Estimated by a model fitted to DFT

P4/nmm CuMnAs(001) on Fm-3m BaO(100) by ML-predicted r2SCAN+rVV10 (remark: this method failed a lab check: work of separation) → work of separation 1.22 J/m²
I4/mmm NbPd$_{3}$(112)/Pmmn RuB$_{2}$(110) interface by ML-predicted r2SCAN+rVV10 → work of separation 4.07 J/m²